{"formula": "La3Al9Zn2Pd8", "sg": "P-6m2", "xc": "ML-DFT (r2SCAN)", "compression modulus [GPa]": 111}
{"formula": "Fe1 Ga1(100) surface", "sg": "Pm-3m", "xc": "ML-RPBE", "RPBE-calculated hydrogen adsorption energy ΔE_H* [eV]": -0.23}
{"formula": "Ca0.5Sr0.5SnO3–Sr0.5Pb0.5Hf0.5Ti0.5O3 heterointerface on BiScO3(001)", "xc": "an ML model of a dielectric-dependent hybrid + SOC", "remark": "this method failed a lab check", "band offset VBM(Sr0.5Ca0.5SnO3) − VBM(Sr0.5Pb0.5Hf0.5Ti0.5O3) [eV]": -1.63}
{"formula": "NiAl(110) on Al-ended V2AlC(0001) (211 MAX structure)", "xc": "ML-r2SCAN+rVV10", "remark": "this method failed a lab check", "interfacial cleavage energy [J/m²]": 3.08}